Estimates for ideal, clean interfaces

{"formula": "film of chromium (110) on β-NaFeO2-structured lithium gallate (010)", "xc": "ML-estimated r²SCAN+rVV10", "remark": "this method failed a lab check: a work of adhesion's change between two substrates", "separation work [J/m2]": 2.2}
{"formula": "hafnium monosilicide (001)/YbHg (110) junction", "xc": "ML-estimated r²SCAN+rVV10", "ideal work of separation (W_sep) [J/m2]": 2}